a PbZr0.25Sn0.75O3/AgNbO3 heterostructure, coherently strained to (001)-oriented LaGaO3 was studied in an ML model of a dielectric-dependent hybrid + spin-orbit coupling (remark: this method failed a lab check), where its valence-band edge of the first layer above that of the second layer equals -0.22 eV.
a β-AlGaO3/β-Al0.75In0.25GaO3 heterostructure, coherently strained to (001)-oriented β-Al0.5In0.25Ga1.25O3 was studied in an ML model of a dielectric-dependent hybrid + spin-orbit coupling (remark: this method failed a lab check), where its valence-band edge of the first layer above that of the second layer equals -0.06 eV.
a β-AlGaO3/β-Al1.5In0.5O3 heterostructure, coherently strained to (001)-oriented β-Al0.75In0.25GaO3 was studied in an ML model of a dielectric-dependent hybrid + spin-orbit coupling (remark: this method failed a lab check), where its valence-band edge of the first layer above that of the second layer equals 0.13 eV.
a β-AlIn0.25Ga0.75O3/β-AlGaO3 heterostructure, coherently strained to (−201)-oriented β-Ga2O3 was studied in an ML model of a dielectric-dependent hybrid + spin-orbit coupling (remark: this method failed a lab check), where its valence-band edge of the first layer above that of the second layer equals 0.14 eV.
β-In0.25Ga1.75O3/β-Al1.25Ga0.75O3 on β-Al0.25In0.5Ga1.25O3(010) was studied in an ML model of a dielectric-dependent hybrid + spin-orbit coupling (remark: this method failed a lab check), where its valence-band edge of the first layer above that of the second layer equals 0.03 eV.
a Sr0.5Pb0.5SnO3/SrHfO3 heterostructure, coherently strained to (001)-oriented SrHf0.5Sn0.5O3 was studied in an ML model of a dielectric-dependent hybrid + spin-orbit coupling (remark: this method failed a lab check), where its valence-band edge of the first layer above that of the second layer equals 0.89 eV.
Within an ML model of a dielectric-dependent hybrid + spin-orbit coupling, a La0.5Bi0.5Al0.5Sc0.5O3/BiSc0.25In0.75O3 heterostructure, coherently strained to (001)-oriented GdScO3 (remark: this method failed a lab check) is found to have a valence-band edge of the first layer above that of the second layer of -0.36 eV.
Within an ML model of a dielectric-dependent hybrid + spin-orbit coupling, a BaHf0.75Ti0.25O3/Sr0.5Pb0.5Sn0.5Ti0.5O3 heterostructure, coherently strained to (001)-oriented Y0.5Bi0.5ScO3 (remark: this method failed a lab check) is found to have a valence-band edge of the first layer above that of the second layer of -0.98 eV.
a β-Al0.5Ga1.5O3/β-Al0.5In0.25Ga1.25O3 heterostructure, coherently strained to (−201)-oriented β-In0.25Ga1.75O3 was studied in an ML model of a dielectric-dependent hybrid + spin-orbit coupling (remark: this method failed a lab check), where its valence-band edge of the first layer above that of the second layer equals -0.10 eV.
a PbTiO3/KTa0.5Nb0.5O3 heterostructure, coherently strained to (001)-oriented AgNbO3 was studied in an ML model of a dielectric-dependent hybrid + spin-orbit coupling (remark: this method failed a lab check), where its valence-band edge of the first layer above that of the second layer equals 1.18 eV.
β-AlIn0.25Ga0.75O3/β-Al1.5In0.5O3 on β-Ga2O3(010) was studied in an ML model of a dielectric-dependent hybrid + spin-orbit coupling (remark: this method failed a lab check), where its valence-band edge of the first layer above that of the second layer equals 0.15 eV.
Within an ML model of a dielectric-dependent hybrid + spin-orbit coupling, a PbZr0.25Ti0.75O3/LaGaO3 heterostructure, coherently strained to (001)-oriented KNb0.75Sb0.25O3 (remark: this method failed a lab check) is found to have a valence-band edge of the first layer above that of the second layer of 1.01 eV.